Estimated by a model fitted to DFT

crystal	method	remark	work of separation [J/m²]
Pb(001) deposited on SrHfO3(001)	ML-estimated r2SCAN+rVV10	this method failed a lab check: a work of adhesion's change between two substrates	0.5
Fm-3m ScN(100) on top of P4_32_12 Y2Ge2O7(001)	ML-estimated r2SCAN+rVV10	-	1.2
P6_3/mmc Zr(0001) on top of Pnma PdSi(111)	ML-estimated r2SCAN+rVV10	-	3.9
I4/mmm TiAl3(112) on Cmcm ZrSi(001)	ML-estimated r2SCAN+rVV10	-	2.9
Pnma GeS(100) on top of P-3m1 BaMg2As2(10-11)	ML-estimated r2SCAN+rVV10	-	0.5
I4/mmm Na2HgO2(110) on top of I4/mmm Ba4As2O(110)	ML-estimated r2SCAN+rVV10	-	0.5
Na(110) deposited on O-terminated PtCoO2(01−11)	ML-estimated r2SCAN+rVV10	this method has passed no lab check, and failed one on pairs that react	1.8
R-3m KHoS2(10-14) on Fm-3m KCl(110)	ML-estimated r2SCAN+rVV10	-	0.4
Ca(111) deposited on diamond-type C(110)	ML-estimated r2SCAN+rVV10	this method failed its lab check	3.1
Fm-3m Fe3Si(110) on R-3 MnTiO3(01-12)	ML-estimated r2SCAN+rVV10	this method failed a lab check: work of separation	1.5
I4/mmm Mn2Au(001) on top of I4/mcm Mo5Si3(100)	ML-estimated r2SCAN+rVV10	-	4.3
Pm-3m AuZn(110) on R-3m Sb(0001)	ML-estimated r2SCAN+rVV10	-	0.8
P2_1/m Bi2In4S9(001) on top of F-43m BP(110)	ML-estimated r2SCAN+rVV10	-	1.1
AgMg(110) on ZnGa2O4(001) (spinel structure)	ML-estimated r2SCAN+rVV10	this method failed a lab check: a work of adhesion's change between two substrates	1.3
Pnma PdSi(101) on top of Pnma LaBO3(100)	ML-estimated r2SCAN+rVV10	this method failed a lab check: work of separation	0.9
Cmcm ScGe2(010) on P21/c Co2Al9(001)	ML-estimated r2SCAN+rVV10	-	2.9